# Learned estimates of DFT results for known or invented materials

ML-r²SCAN with HSE06 band edges gives Cr on Zn's site in ZnBeSe2 (P3m1) (remark: further charges may be stable) a (0/1-) acceptor level above the valence band of 2.07 eV.
ML-r2SCAN meta-GGA gives a neutral missing Zr atom in MgZrN2 (P63/mmc) (under zirconium-rich conditions) an E_form of 10.67 eV.
ML-r²SCAN+rVV10 gives Fm-3m TiC(100) on Cmm2 V2MoO8(010) (remark: this method failed a lab check) a work per unit area to separate the interface into two free surfaces of 1.57 J m⁻².
ML-SCAN gives Na4Li12IO3 (C2/m) a ΔE_f of -0.98 eV atom⁻¹.
ML-r2SCAN meta-GGA gives Y3Sc2Ta10S23 (Pm) an ω_p of 1.29 eV.
ML-r²SCAN+rVV10 with HSE06 band edges gives the NiAl(110)–single-layer arsenene interface (remark: this method failed a lab check) an E_c − E_F at the interface of 0.66 eV.
ML-r2SCAN meta-GGA predicts that the (101) surface of Fe3Na4Si (I4/mmm) has a surface energy γ of 0.40 J m⁻².
ML-r²SCAN+rVV10 gives hexagonal Ti(0001) on top of tetragonal TeO2(110) (remark: this method failed a lab check) a work per unit area to separate the interface into two free surfaces of 6.19 J m⁻².
ML-r2SCAN meta-GGA predicts that LaPd4Nb (F-43m) has an estimated bandgap of 0.00 eV.
ML-r²SCANh gives Mg7Cd3O10 (P4/mmm) an electronic part of the relative permittivity (ε_el) of 3.68.
ML-r2SCAN meta-GGA gives Ti7VO16 (Immm) a hole effective mass of 11.8 m_e.
ML-r2SCAN meta-GGA predicts that MgZrTa10Ir4 (P-1) has an ω_p of 3.01 eV.
ML-r²SCAN+rVV10, without spin-orbit coupling, averaged at 300 K, over all directions predicts that AlGaSe3 (Cc) has a direction-averaged hole mass of 1.12 m_e.
ML-r2SCAN meta-GGA predicts that the (012) surface of Zr2Ge3 (Immm) has a surface energy γ of 1.22 J m⁻².
ML-r2SCAN meta-GGA predicts that Sr3O (R-3c) has a bulk modulus B of 21.3 GPa.
an ML model of the study of adsorption in HSE06 (starting from r²SCAN's structures) predicts that the (101) surface of Fr4Mn3Cl10 (I4/mmm) has an adsorption energy E_ads of CO calculated with the HSE06 hybrid functional of -0.11 eV.